Surrogate-model predictions for possibly hypothetical materials (not calculations)

monoclinic SrTiSiO$_{5}$ (C2/c), F-for-O substitution (F$_\text{O}$) by ML-DFT-HSE06 (remark: further charges may be stable) -> (+1/0) level relative to the valence band maximum 3.88 eV
In0.25Ga0.75As/AlP0.875Sb0.125 on In0.269Ga0.731As(110) by ML-HSE06 + SOC (remark: this method failed a lab check) -> conduction band offset of AlP$_{0.875}$Sb$_{0.125}$ with respect to In$_{0.25}$Ga$_{0.75}$As 0.22 eV